Surrogate-model predictions for materials that may not exist (not calculations):

Calculations on F6 H8 N2 Si1 (space group Fm-3m) with ML-r2SCAN meta-GGA yield a hole density-of-states effective mass of 27.9 m_0. With ML-r2SCAN+rVV10, we obtain for Ba2 Cl1 F3 (space group P-4m2) a hole density-of-states effective mass of 10.9 m_0. With ML-r2SCAN+rVV10, we obtain for C4H12CuN2O4 (space group P21/c) a hole density-of-states effective mass of 11.6 m_0. With ML-r2SCAN meta-GGA, we obtain for Eu4 K2 Na2 O13 Ta2 (space group C2/c) a hole density-of-states effective mass of 9.1 m_0. With ML-r2SCAN+U+rVV10, we obtain for Bi2 Fe2 H2 O10 Zn1 (space group P21/c) a hole density-of-states effective mass of 4.9 m_0. With ML-r2SCAN meta-GGA, we obtain for Ir1 O6 Pt1 Sr2 (space group C2/m) a hole density-of-states effective mass of 4.2 m_0. With ML-r2SCAN+rVV10, we obtain for C18H18O4 (space group P-3c1) a hole density-of-states effective mass of 7.5 m_0. Calculations on Cs1 F6 Ho1 Rb2 (space group Fm-3m) with ML-r2SCAN meta-GGA yield a hole density-of-states effective mass of 22.6 m_0. With ML-r2SCAN meta-GGA, we obtain for O6 Rb1 Ta1 Te1 (space group P-31c) a hole density-of-states effective mass of 8.4 m_0. With ML-r2SCAN meta-GGA, we obtain for Cu1 O4 V1 (space group C2/c) a hole density-of-states effective mass of 4.4 m_0. With ML-r2SCAN+rVV10, we obtain for C16H16P2 (space group Cc) a hole density-of-states effective mass of 9.3 m_0. With ML-r2SCAN meta-GGA, we obtain for Ag1 Ca4 In1 Se8 (space group F-43m) a hole density-of-states effective mass of 5.5 m_0. Calculations on RaBi2O6 (space group P-31m) with ML-r2SCAN meta-GGA yield a hole density-of-states effective mass of 10.2 m_0. Calculations on C16H13BrO2Si (space group P-3m1) with ML-r2SCAN+rVV10 yield a hole density-of-states effective mass of 7.9 m_0. Calculations on Ce4 Hf1 Na2 Te9 (space group Imma) with ML-r2SCAN meta-GGA yield a hole density-of-states effective mass of 15.0 m_0. Calculations on Ba4 Hf3 O12 (space group C2/c) with ML-r2SCAN+rVV10 yield a hole density-of-states effective mass of 5.7 m_0. Calculations on Cl3 Cu1 Ga1 I1 (space group P1) with ML-r2SCAN+rVV10 yield a hole density-of-states effective mass of 7.8 m_0. With ML-r2SCAN+rVV10, we obtain for K2BaBiH (space group P4/mmm) a hole density-of-states effective mass of 0.71 m_0. With ML-r2SCAN+U, we obtain for Cr1 Ga1 La2 O6 (space group P21/c) a hole density-of-states effective mass of 3.36 m_0. With ML-r2SCAN+rVV10, we obtain for Br2 H8 N2 O2 Pb12 (space group P21/c) a hole density-of-states effective mass of 1.85 m_0. With ML-r2SCAN meta-GGA, we obtain for Al2 Be1 Li1 Mg1 P1 Te4 (space group P21) a hole density-of-states effective mass of 1.58 m_0. With ML-r2SCAN+rVV10, we obtain for B1 H15 N8 O9 (space group P-1) a hole density-of-states effective mass of 10.6 m_0. Calculations on CdGa2SSe3 (space group P1) with ML-r2SCAN+rVV10 yield a hole density-of-states effective mass of 1.67 m_0. With ML-r2SCAN+U+rVV10, we obtain for Cl4 Cs2 I6 Tl1 V2 (space group Pm) a hole density-of-states effective mass of 2.46 m_0.